Estimates, from a fitted model

For each compound: ML-estimated band gap [eV]; ML-estimated atomic volume [Å³]; ML-estimated polycrystalline Young's modulus [GPa]
K0.99Rb0.01Br is 7.22 36.2 19.0
Cu0.5Ag0.5I is 2.85 30.9 26.3
K0.1Li0.9EuH3 is 1.57 11.44 81
Mg1.9Zn0.1PN3 is 5.02 10.90 223
Na3Ag9P4S16 is 2.66 21.3 35.4
CuAl0.52Ga0.48Te2 is 1.58 26.9 64
Zn3MnS4 is 3.45 20.4 73
TlNiBr3 is 2.17 27.2 26.4